Surrogate-model predictions

MgH₂ (110) [P4₂/mnm] with a Co₂MnGe (110) [Fm-3m] overlayer
functional: estimated r²SCAN+rVV10
remark: this method failed a lab check: work of separation
work of separation: 1.49 J/m²

YSi₂ (101) [I4₁/amd] with a Ti₅Te₄ (100) [I4/m] overlayer
functional: estimated r²SCAN+rVV10
work of separation: 0.88 J/m²

KCl (110) [Fm-3m] with a Hf₃Si₂ (110) [P4/mbm] overlayer
functional: estimated r²SCAN+rVV10
remark: this method failed a lab check: work of separation
work of separation: 0.69 J/m²

RbCl (110) [Fm-3m] with a SiC (110) [F-43m] overlayer
functional: estimated r²SCAN+rVV10
work of separation: 0.5 J/m²

CuAu(101) on SiO2(001) (α-cristobalite structure)
functional: estimated r²SCAN+rVV10
remark: this method failed a lab check: a work of adhesion's change between two substrates
work of separation: 1.35 J/m²

ScS (100) [Fm-3m] with a Nb₂GaC (0001) [P6₃/mmc] overlayer
functional: estimated r²SCAN+rVV10
work of separation: 2.51 J/m²

ZrTe₃ (10-1) [P2₁/m] with a NbRh₃ (110) [Pm-3m] overlayer
functional: estimated r²SCAN+rVV10
work of separation: 2.77 J/m²

Sr(001) on SiO2(111) (α-cristobalite structure)
functional: estimated r²SCAN+rVV10
remark: this method failed a lab check: a work of adhesion's change between two substrates
work of separation: 1.43 J/m²

TbAs (100) [Fm-3m] with a HfMo₂ (100) [Fd-3m] overlayer
functional: estimated r²SCAN+rVV10
work of separation: 2.56 J/m²

Ti₉Se₂ (010) [Pbam] with a HfSi (110) [Pnma] overlayer
functional: estimated r²SCAN+rVV10
work of separation: 2.29 J/m²

Si (110) [Fd-3m] with a Co (0001) [P6₃/mmc] overlayer
functional: estimated r²SCAN+rVV10
remark: this method failed a lab check: work of separation
work of separation: 3.57 J/m²

Pd₇Se₄ (110) [P2₁2₁2] with a ZrNi₃ (10-11) [P6₃/mmc] overlayer
functional: estimated r²SCAN+rVV10
work of separation: 3.73 J/m²